Machine-learning estimates, not calculations

compound & theory & remark & result \\
\hline
rhombohedral Ga$_2$O$_3$(0001) on orthorhombic RuSb$_2$(110) & estimated r²SCAN+rVV10 & - & work per unit area to separate the interface into two free surfaces 0.85 J m⁻² \\
fcc Au(110) on β-Mo$_2$N(100) & estimated r²SCAN+rVV10 & - & work per unit area to separate the interface into two free surfaces 2.71 J m⁻² \\
I-42d ZnGeP2(100) on I-42m Cu2ZnGeS4(001) & estimated r²SCAN+rVV10 & - & work per unit area to separate the interface into two free surfaces 1.52 J m⁻² \\
P63/mcm Zr5Si3(10-10) on P63/m Si3N4(10-10) & estimated r²SCAN+rVV10 & this method failed a lab check: work of separation & work per unit area to separate the interface into two free surfaces 4.05 J m⁻² \\
tetragonal Nb$_5$Si$_3$(110) on bcc Nb(110) & estimated r²SCAN+rVV10 & - & work per unit area to separate the interface into two free surfaces 4.1 J m⁻² \\
CsCl-type NdCd(110) on perovskite GdScO$_3$(100) & estimated r²SCAN+rVV10 & this method failed a lab check: work of separation & work per unit area to separate the interface into two free surfaces 1.76 J m⁻² \\
P63/mmc Os(0001) on Pm-3m PaIr3(100) & estimated r²SCAN+rVV10 & - & work per unit area to separate the interface into two free surfaces 5.18 J m⁻² \\
RuAl(110)/SnO$_2$(110) & estimated r²SCAN+rVV10 & this method failed a lab check: a work of adhesion's change between two substrates & reversible work per unit area to separate the interface into two free surfaces 2.32 J m⁻² \\
cubic Laves phase PrPt$_2$(100) on trigonal Ta$_2$C(01-11) & estimated r²SCAN+rVV10 & - & work per unit area to separate the interface into two free surfaces 3.64 J m⁻² \\
I4/m Nb5Se4(110) on P6/mmm SrPd5(10-10) & estimated r²SCAN+rVV10 & - & work per unit area to separate the interface into two free surfaces 2.24 J m⁻² \\
tetragonal ZrSiS(001) on monoclinic InNbO$_4$(010) & estimated r²SCAN+rVV10 & this method failed a lab check: work of separation & work per unit area to separate the interface into two free surfaces 1.13 J m⁻² \\
rhombohedral KLaTe$_2$(10-14) on SiO$_2$(100) (P4$_1$2$_1$2) & estimated r²SCAN+rVV10 & - & work per unit area to separate the interface into two free surfaces 1.55 J m⁻² \\
rhombohedral RbSmO$_2$(10-14) on cubic GaAs(111)A & estimated r²SCAN+rVV10 & - & work per unit area to separate the interface into two free surfaces 0.87 J m⁻² \\
L10 MnPt(110) on monoclinic PbTi$_3$O$_7$(001) & estimated r²SCAN+rVV10 & this method failed a lab check: work of separation & work per unit area to separate the interface into two free surfaces 1.49 J m⁻² \\
tetragonal Ba$_2$Nb$_5$O$_9$(001) on cubic ZrOS(110) & estimated r²SCAN+rVV10 & this method failed a lab check: work of separation & work per unit area to separate the interface into two free surfaces 1.17 J m⁻² \\
orthorhombic Ni$_2$Ge(001) on tetragonal Nb$_{21}$S$_8$(110) & estimated r²SCAN+rVV10 & - & work per unit area to separate the interface into two free surfaces 4.71 J m⁻² \\
P4/mcc NbTe4(111) on P-3m1 CaMg2Bi2(10-11) & estimated r²SCAN+rVV10 & this method failed a lab check: work of separation & work per unit area to separate the interface into two free surfaces 0.47 J m⁻² \\
rhombohedral InF$_3$(10-14) on tetragonal Ba$_3$SiO$_5$(112) & estimated r²SCAN+rVV10 & - & work per unit area to separate the interface into two free surfaces 1.17 J m⁻² \\
P-31c Ti3O(10-10) on Pm-3m MgAu(110) & estimated r²SCAN+rVV10 & - & work per unit area to separate the interface into two free surfaces 2.51 J m⁻² \\
hexagonal Sc$_5$Ge$_3$(10-10) on tetragonal MgH$_2$(100) & estimated r²SCAN+rVV10 & this method failed a lab check: work of separation & work per unit area to separate the interface into two free surfaces 1.6 J m⁻² \\
NiAs-type RhTe(10-10) on rhombohedral PtTe(0001) & estimated r²SCAN+rVV10 & - & work per unit area to separate the interface into two free surfaces 0.44 J m⁻² \\
cubic YPt$_3$(110) on cubic CaSe(100) & estimated r²SCAN+rVV10 & this method failed a lab check: work of separation & work per unit area to separate the interface into two free surfaces 1.56 J m⁻² \\
Im-3m W(100) on Imm2 SrSi6N8(100) & estimated r²SCAN+rVV10 & this method failed a lab check: work of separation & work per unit area to separate the interface into two free surfaces 3.62 J m⁻² \\
fcc Pt(100) on hexagonal Co(10-11) & estimated r²SCAN+rVV10 & - & work per unit area to separate the interface into two free surfaces 4.72 J m⁻² \\